According to ML-HSE06 + SOC, a zinc oxide/Zn₀.₈₁₂₅Mg₀.₁₈₇₅O heterostructure, pseudomorphic on AlN(0001) has an estimated second layer's gap of 2.8 eV.